Surrogate-model predictions

Pnma zirconium monogermanide (001) grown on P6₃mc Ru₇B₃ (101̄0)
functional: ML-r2SCAN+rVV10
interfacial work of separation: 3.52 J m⁻²

P4/nmm BaZrN₂ (001) grown on P4̄m2 InGaAs₂ (001) [zincblende (100)]
functional: ML-r2SCAN+rVV10
interfacial work of separation: 1.39 J m⁻²

Pb(001) on AlF3(01−12) (rhombohedral trifluoride structure)
functional: ML-r2SCAN+rVV10
remark: this method failed a lab check: a work of adhesion's change between two substrates
interfacial work of separation: 0.25 J m⁻²

Fm3̄m titanium carbide (100) grown on R3̄m strontium orthovanadate (011̄2)
functional: ML-r2SCAN+rVV10
remark: this method failed a lab check: work of separation
interfacial work of separation: 0.74 J m⁻²